Neural-network predictions for materials that may not exist (not first-principles results)

| compound | space group | case | theory | remark | result |
|---|---|---|---|---|---|
| SrPdZnSb2 | R3m | - | ML-r2SCAN meta-GGA | - | reflectance (dip in reflectance) 31.7 % |
| ordered Mn2In2Se2.5S2.5 | Cm, no. 8 | - | ML-r2SCAN+rVV10 shifted to the HSE06 gap | - | refractive index at 589 nm 2.86 |
| MgAl2SiO4(OH)4 | R3, no. 146 | - | ML-r2SCAN meta-GGA | - | gap slope with pressure 72 meV/GPa |
| La2AgAl3 | Fmmm, no. 69 | - | ML-r2SCAN meta-GGA | - | states at Fermi level with spin-orbit coupling 0.71 per eV per atom |
| Mg3Cd2Hg4S9 | I-4 | - | ML-r2SCAN+rVV10 | - | Young's modulus 45.0 GPa |
| KBeAsO4 | I-4 | - | ML-r2SCAN meta-GGA | - | electron mass (along c) 0.58 m_e |
| Hf3Ge2N2 | P63/mmc, no. 194 | neutral Ge monovacancy (VGe) | ML-r2SCAN meta-GGA | - | change of the net moment by a vacancy -0.001 μB |
| Rb3Sc3I2Cl4F6 | P4/mmm, no. 123 | - | ML-r2SCAN meta-GGA | - | hole mass (in the ab plane) 1.46 m_e |
| Mg5Zn2Rh5Au3 | P4/mmm, no. 123 | - | ML-r2SCAN meta-GGA | - | interband ε2 (5 eV) 5.64 |
| CsGaSe2 | I-4m2, no. 119 | substitutional Br on the Se site (BrSe), at the defect's most favorable μ limit | ML-r2SCAN+rVV10 with HSE06 band edges | further charges may be stable | formation energy with Fermi level at valence band top (charge 0) 1.60 eV |
| zinc orthosilicate-II | - | substitutional H on the O site (HO) | ML-HSE06 hybrid DFT | further charges may be stable | transition level below conduction band (+1/0) 0.34 eV |
| ScS2Ga4Ti | P4/mmm, no. 123 | - | ML-r2SCAN meta-GGA | - | states at Fermi level 0.366 per eV per atom |
| Ca2VPtO6 | C2/m, no. 12 | - | ML-r2SCAN+U | - | transverse sound speed 3.13 km/s |
| LaPtO6 | P4/mmm, no. 123 | - | ML-r2SCAN meta-GGA | - | longitudinal sound speed 4.66 km/s |
| NaCa6GdF16 | P-6m2 | - | ML-r2SCAN shifted to the HSE06 gap | - | direct absorption at 589 nm 0.0 per μm |
| CaLa2Co | P4/mmm, no. 123 | - | ML-r2SCAN meta-GGA | - | daylight through a 10 nm film 28.2 % |
| K3InSiO5 | Pna21, no. 33 | - | ML-r2SCAN meta-GGA | - | cohesive energy 4.60 eV/atom |
| Mo2HfS4 | C2/m | - | ML-r2SCAN meta-GGA | - | magnetisation 0.011 T |
| Sr6NiC | C2/m, no. 12 | - | ML-r2SCAN+rVV10 | - | lowest plasma frequency 1.83 eV |
| Pt2NiCd | P21/m | - | ML-r2SCAN meta-GGA | - | states at Fermi level with spin-orbit coupling 0.635 per eV per atom |
| Zn3In2S6 | R3m | - | ML-r2SCAN meta-GGA | - | largest shear d 8.2 pC/N |
| Y2MnC2 | Pnma, no. 62 | - | ML-r2SCAN meta-GGA | - | vibrational free energy (298 K) 25 meV/atom |
| PdMoO3 | C2/m | - | ML-r2SCAN+rVV10 | - | elastic constant (C12) 95 GPa |
| KCdI2Cl | P63/mmc, no. 194 | 300 K | ML-r2SCAN+U+rVV10 | - | lattice thermal diffusivity 0.48 mm²/s |